## AlGaSb2(001) covered by HfGe2
ML-r2SCAN meta-GGA results
interface energy: 0.55 J/m²

## orthorhombic MgSr2YZn8 (space group Cmce)
ML-r2SCAN meta-GGA results
bulk modulus: 53 GPa

## NbZn3 on 6H-SiC(000-1)
ML-r2SCAN meta-GGA results
interface energy: 1.73 J/m²

## R-3m Sb(0001) on Im-3m Cr(110)
ML-r²SCAN+rVV10 results
remark: this method failed a lab check
work of separation: 1.81 J/m²

## Y2Zn4TeAl3 (space group P-4m2)
ML-r2SCAN meta-GGA results
shear modulus: 36.3 GPa

## β-Al0.25In0.25Ga1.5O3/β-Al0.75Ga1.25O3, (001) orientation, at the in-plane lattice constant of β-Ga2O3
an ML model of a dielectric-dependent hybrid + spin-orbit coupling results
remark: this method failed a lab check
hole barrier from the first layer into the second: 0.06 eV

## amorphous Al-Zr-Si-O-N (cation ratio Al:Zr:Si = 54:39:7, N/(N+O) = 0.4)
ML-r²SCAN+rVV10 results
remark: a learned potential made the glass
Young's modulus: 159 GPa

## monoclinic AgAuI2 (space group Cc)
ML-HSE06 hybrid DFT results
estimated band gap: 2.96 eV

## orthorhombic Ba4O10PtTi2(001) (space group Cmce), from the bulk band edges
ML-HSE06 hybrid DFT results
ionization energy: 6.19 eV

## orthorhombic zinc selenate(112) (space group Cmcm)
ML-r²SCAN+U+rVV10 results
ionization energy: 8.29 eV

## hexagonal niobium arsenide (space group P-6m2)
ML-r2SCAN meta-GGA results
estimated band gap: 0.00 eV

## KTaO3/NaSbO3, (001) orientation, at the in-plane lattice constant of CaTiO3
an ML model of a dielectric-dependent hybrid + spin-orbit coupling results
remark: this method failed a lab check
hole barrier from the first layer into the second: 0.76 eV

## tetragonal Ga3Hf (space group I4/mmm)
ML-r2SCAN meta-GGA results
plasma energy in r2SCAN: 5.44 eV

## monoclinic strontium bromate (space group Cc)
ML-HSE06 hybrid DFT results
estimated band gap: 5.93 eV

## trigonal CaMg2As2(0001)/tetragonal TeO2(100)
ML-r²SCAN+rVV10 results
remark: this method failed a lab check
work of separation: 1.19 J/m²

## rhombohedral AcBi3Ge3S3Se9 (space group R3c)
ML-r2SCAN meta-GGA results
mean lattice thermal conductivity with one isotope of each element at 300 K by the Boltzmann equation in r2SCAN: 0.38 W/(m K)

## A15 tungsten, Ru as a dilute alloying solute
ML-r2SCAN meta-GGA results
heat of solution from its element: 0.11 eV

## YVO4 (space group I41/a), Si on V's site
ML-r²SCAN with HSE06 band edges results
remark: further charges may be stable
transition level above valence band (+1/0): 0.85 eV

## orthorhombic Rh5Sb2Y (space group Immm)
ML-r2SCAN meta-GGA results
bulk modulus: 162 GPa

## trigonal O2SSr2TeZn2 (space group P3m1)
ML-HSE06 hybrid DFT results
estimated band gap: 1.97 eV

## amorphous As26Si29Te18S27
an ML model of a learned potential results
density: 3.24 g/cm³

## bcc Li(110)/cubic MgAl2O4(100)
ML-r²SCAN+rVV10 results
remark: this method failed a lab check
work of separation: 2.21 J/m²

## H-terminated diamond(111) covered by TaSn2
ML-r²SCAN with HSE06 band edges results
remark: this method failed a lab check
electron barrier: 4.90 eV

## CaPbO3 (space group C2/c), Te on O's site
ML-r²SCAN with HSE06 band edges results
remark: further charges may be stable
transition level above valence band (+1/0): 1.74 eV

## Cs12SnAu4 (space group Im-3), neutral Sn vacancy, Sn-rich
ML-r2SCAN meta-GGA results
defect formation energy: 0.98 eV

## triclinic C20H14ClNO3(100) (space group P-1)
ML-r²SCAN+rVV10 results
surface energy: 0.11 J/m2

## GaN(10-10) covered by ScGa2
ML-r²SCAN with HSE06 band edges results
remark: this method failed a lab check
electron barrier: 0.76 eV

## orthorhombic GeSi2Sn(120) (space group Pna21)
ML-r2SCAN meta-GGA results
ionization energy: 4.82 eV

## I4/mmm CaO2(001) on Fm-3m Rh(111)
ML-r²SCAN+rVV10 results
remark: this method failed a lab check
work of separation: 2.54 J/m²

## cubic yttrium oxide (space group Ia-3), Cl_O center, in the growth limit that most favours this defect
ML-r²SCAN with HSE06 band edges results
remark: further charges may be stable
formation energy with Fermi level in mid gap: -0.01 eV

## orthorhombic Cu2GeS2Se2Zn (space group Pmn21), Ni_Ge center, in the growth limit that most favours this defect
ML-r²SCAN with HSE06 band edges results
remark: further charges may be stable
formation energy with Fermi level in mid gap: 1.18 eV

## YPaNb3V3C6 (space group Cm)
ML-r2SCAN meta-GGA results
phonon-limited resistivity at 300 K: 58 μΩ cm